Learned estimates of DFT results.

Task: estimate the ML-DFT-r2SCAN result for La$_9$Sc$_2$Zn$_2$Ni$_{16}$Ag$_3$ (P$\bar{4}$3m).
Answer: bulk modulus B 86 GPa